Estimated by a model fitted to DFT

Within surrogate HSE06, the 1NN complex of the Sc_B substitutional defect with In occupying one B site in hexagonal BN is found to have a binding energy for In_B(-1) + Sc_B(0) → In_B–Sc_B(-1) of 0.69 eV. The +2 state of Pt atom at an interstitial site in MgO (rock-salt) was studied in ML-estimated r2SCAN, where its migration barrier equals 1.24 eV. Within ML-HSE06, the nearest-neighbour configuration of the As-on-N substitution and an extra N atom between lattice sites in wurtzite AlN (P63mc) (remark: shallow levels aren't counted) is found to have a (+4/+3) level measured from the valence band maximum of 0.25 eV. Within ML-estimated HSE06, the La_In-Zn_In pair in CuAu-I ordered InGaAs2 (P-4m2) (an ordered alloy) is found to have an energy lowering upon pairing, La_In(0) + Zn_In(-1) → La_In–Zn_In(-1) of 0.06 eV. The Na_i defect as a nearest neighbour of Sb at a site normally held by Zr in HfZrO4 (Pc) (an ordered alloy) was studied in estimated HSE06 (remark: shallow levels aren't counted), where its charge transition level (0/-1) below the conduction band minimum equals 0.45 eV. The first-neighbour pair formed by Li on the Ge sublattice and F at an interstitial site in hexagonal GeO2 was studied in surrogate HSE06, where its binding energy (positive if they attract) (Li_Ge(-2) + F_i(-1) → Li_Ge–F_i(-3)) equals -0.25 eV. Within estimated HSE06, Ni on Hf's site next to interstitial Li in m-HfO2 (remark: shallow levels aren't counted) is found to have a (+1/0) level measured from the valence band maximum of 1.19 eV. Within ML-HSE06, the H_i defect next to one C atom in an interstitial position in beta-Ga2O3 (C2/m) is found to have a fixed-charge binding energy for C_i(+2) + H_i(+1) → C_i–H_i(+3) of -0.45 eV. Ga on Zr's site next to W on Zr's site in monoclinic ZrO2 (P21/c) was studied in ML-HSE06, where its defect-pair binding energy for Ga_Zr(-1) + W_Zr(+2) → Ga_Zr–W_Zr(+1) equals 0.74 eV. The -1 state of interstitial H in bulk 2H-MoS2 was studied in ML-predicted HSE06, where its migration barrier equals 0.74 eV. Within ML-estimated HSE06, the Cl_i-Li_i pair in hexagonal GaN is found to have a charge-neutral pair binding energy of 1.55 eV. Within ML-estimated HSE06, a missing Ge atom next to interstitial Cu in diamond-cubic Ge (Fd-3m) is found to have a binding energy of the complex formed via v_Ge(-1) + Cu_i(+1) → v_Ge–Cu_i(0) of 1.17 eV. Interstitial Te in charge state -2 in SiO2 (α-quartz) was studied in ML-r2SCAN, where its migration barrier equals 0.62 eV. S on the P sublattice and an interstitial Li atom side by side in ZB InP was studied in estimated HSE06, where its binding energy of the pair in charge state +2 equals -0.44 eV. Within ML-estimated HSE06, a complex of Ge in place of one Si atom and a Cl atom at an interstitial site in diamond cubic Si (remark: shallow levels aren't counted) is found to have a (+1/0) level measured from the valence band maximum of 1.07 eV. Within ML-estimated r2SCAN, the +4 state of interstitial Pd atoms in rhombohedral LaAlO3 is found to have a migration barrier of 2.67 eV.